Estimates for ideal, clean interfaces

* NbP (001) [I41md]/La2BiO2 (101) [I4/mmm] stack: ML-estimated r2SCAN+rVV10 separation work 2.32 J/m2
* TiN(001) on MgTiO3(0001) (ilmenite structure): ML-estimated r2SCAN+rVV10 (remark: this method failed a lab check: a work of adhesion's change between two substrates) ideal work of separation (W_sep) 0.93 J/m2
* PdGe (101) [Pnma]/ZrGe (010) [Pnma] stack: ML-estimated r2SCAN+rVV10 separation work 2.35 J/m2
* PtGeSe (010) [Pca21]/CaCl2 (010) [Pnnm] stack: ML-estimated r2SCAN+rVV10 separation work 0.28 J/m2
* TaN (10-10) [P-62m]/ThN (100) [Fm-3m] stack: ML-estimated r2SCAN+rVV10 separation work 3.07 J/m2
* TaP (103) [I41md]/NiSi (011) [Pnma] stack: ML-estimated r2SCAN+rVV10 separation work 2.27 J/m2
* Cmmm Nb5B6(010) on P63/mmc Mg(0001): ML-estimated r2SCAN+rVV10 separation work 2.76 J/m2
* Cs (111) [Im-3m]/VN (100) [Fm-3m] stack: ML-estimated r2SCAN+rVV10 separation work 0.49 J/m2